Task: estimate the ML model of a dielectric-dependent hybrid+SOC result for a KxAg1−xTaO3 (x = 0.5)/CaHfO3 heterostructure grown on PbSnO3(001) (remark: this method failed a lab check).
Answer: band offset CBM(CaHfO3) − CBM(K0.5Ag0.5TaO3) 2.53 eV

Q: What does ML-r2SCAN give for amorphous Ge28In23Si35Se14 (remark: a learned potential made the glass)?
A: The total dielectric constant (electronic + ionic) is 22.4.

Q: What does ML-r2SCAN give for Si3Ni25Ge5C2 (I4/mmm, tetragonal)?
A: The shear modulus G is 84 GPa.

Q: What does ML-r2SCAN give for La7AgTa8O8N16(011) surface (P1, triclinic)?
A: The specific surface energy is 1.46 J/m2.